{"compound": "potassium magnesium hydride (100)/Hg2GeSe4(001) junction", "method": "ML-r2SCAN+rVV10", "remark": "this method failed a lab check", "work of separation per unit area [J/m^2]": 0.6}
{"compound": "interface of In0.5625Al0.1875Ga0.25As with Al0.4375Ga0.5625As0.4375Sb0.5625 on GaAs(001)", "method": "ML-HSE06 + SOC", "remark": "this method failed a lab check", "valence band lineup (In0.5625Al0.1875Ga0.25As measured from Al0.4375Ga0.5625As0.4375Sb0.5625) [eV]": -0.5}
{"compound": "Sr5HgTe6(131) slab", "space_group": "C2/m, monoclinic", "system": "from the bulk band edges", "method": "ML-DFT-HSE06", "ionization energy [eV]": 4.9}
{"compound": "Ba9Nb2AsO18", "space_group": "I4/m", "method": "ML-DFT-r2SCAN", "electron effective mass [m_e]": 5}
{"compound": "Ag2CdSnTe2Se2", "space_group": "P1, triclinic", "method": "ML-DFT-r2SCAN", "predicted band gap E_g [eV]": 0.3}
{"compound": "LaMg2ScO5", "space_group": "Cmcm, orthorhombic", "system": "La vacancy diffusion, ion charge: 2, path: the easiest", "method": "ML-HSE06 on a learned potential's paths", "migration energy [eV]": 2.9}
{"compound": "purple plague (111)/monolayer MoSi2N4 junction", "method": "ML-r2SCAN+rVV10 with HSE06 band edges", "remark": "this method failed a lab check", "E_c − E_F at the interface [eV]": 0.4}
{"compound": "crystalline AlTa on amorphous HfO2 with 4.5 O/nm² between them", "method": "ML-DFT-r2SCAN", "remark": "a learned potential made the glass", "W_sep (unrelaxed) [J/m^2]": 2.9}